| Formula | Space group | System | Method | Swap energy ΔE_swap for two nearby atoms [eV] |
|---|---|---|---|---|
| BiGa3S6 | R3m, No. 160 | Bi/Ga site exchange, charge: 0 | ML-r2SCAN+rVV10 | 0.76 |
| Sr5SnGe2 | I4/mcm, No. 140 | Sr/Sn site exchange, charge: 0 | ML-DFT (r2SCAN) | 3.68 |